Machine-learning estimates, not calculations

fcc cobalt(100)/orthorhombic nickel germanide (011) junction
functional: ML-estimated r2SCAN+rVV10
work of separation (WoS): 3 J/m^2